1. CrSbO4 (No. 33), Cr(i): ML-DD-RSH-CAM (remark: further charges may be stable) transition level ε(−/0) measured from the VBM 4.36 eV
2. Ga2SiO5 (No. 62), Ga(Si): ML-DD-RSH-CAM (remark: further charges may be stable) transition level ε(−/0) measured from the VBM 2.85 eV
3. Sr2(NO3)(OH)3 (P-62m), C on O's site: ML-DD-RSH-CAM (remark: further charges may be stable) transition level ε(−/0) measured from the VBM 5.34 eV
4. AgZn3TlTe5 (P1), Ag vacancy: ML-DD-RSH-CAM (remark: further charges may be stable) transition level ε(−/0) measured from the VBM 0.01 eV
5. Sr3Ti3VCu9S12Br4 (Iba2), V on Cu's site: ML-r²SCAN with HSE06 band edges (remark: further charges may be stable) transition level ε(−/0) measured from the VBM 1.65 eV
6. ZnGeAs2 (I-42d), Li on Zn's site: ML-r²SCAN with HSE06 band edges (remark: further charges may be stable) transition level ε(−/0) measured from the VBM 0.02 eV
7. yttrium copper gallium selenide Y2CuGaSe5 (No. 36), Ga(Y): ML-DD-RSH-CAM (remark: further charges may be stable) transition level ε(−/0) measured from the VBM 1.50 eV
8. GeSi2O6 (No. 15), F(O): ML-DFT-HSE06 (remark: further charges may be stable) transition level ε(−/0) measured from the VBM 4.46 eV